Estimates from a network trained on simulations (not calculations)

Calculations on a-SiO2–La2O3–Al2O3 (66.7 mol% SiO2, 20 mol% La2O3, 13.3 mol% Al2O3) with ML-HSE (remark: a learned potential made the glass) yield a predicted bandgap with tail states of 5.71 eV.

Calculations on Ga3CoSi6Ag3P15 in I-42m with ML-r²SCAN+rVV10 yield a shear modulus G of 52 GPa.

With ML-r²SCAN+D3, we obtain for a-Si7As26Se67 (at.%) (remark: a learned potential made the glass) an energy of formation (E_form) of -0.09 eV atom⁻¹.

With ML-r²SCAN and r²SCAN+rVV10, we obtain for Ag2In2S3Te in C2 an electronic contribution to the dielectric constant of 7.44.

Calculations on the (101) facet of yttrium phosphide (Y2P) in I4/mmm with ML-r²SCAN+rVV10 yield a workfunction of 3.01 eV.

With ML-r²SCAN, we obtain for Ag3As2Cu3S8 in P1 (at 300 K) a lattice thermal conductivity without isotope scattering of 0.65 W/m-K.

Calculations on nickel oxide (Ni5O8) in P-3 with ML-r²SCAN+U yield a formation energy of -0.88 eV atom⁻¹.

With ML-r²SCAN+rVV10 with HSE06 band edges, we obtain for monolayer BiOI on Ga(010) (remark: this method failed a lab check) a Schottky barrier to the conduction band of -0.36 eV.

With ML-r²SCAN, we obtain for zinc indium oxide (ZnIn2O4) in I-4 an electronic contribution to the dielectric constant of 4.31.

With ML-r²SCAN, we obtain for a (110)-oriented As7Ba2Br surface in P213 an ionization potential of 4.48 eV.

With ML-r²SCAN+rVV10, we obtain for a-La2O3–BaO–Y2O3 (57 mol% La2O3, 34.7 mol% BaO, 8.3 mol% Y2O3) (remark: a learned potential made the glass) a tensile modulus of 64 GPa.

Calculations on trigonal SiTe2(0001) on a rhombohedral GeTe(11-20) substrate with ML-r²SCAN+rVV10 with HSE06 band edges (remark: this method failed a lab check) yield a Schottky barrier to the conduction band of 0.73 eV.